compound	symmetry	system	functional	k_L (no isotope scattering) [W m⁻¹ K⁻¹]
K₃LuO₈Pa₂	P2₁/m, No. 11	at 300 kelvin	ML-r²SCAN	2.68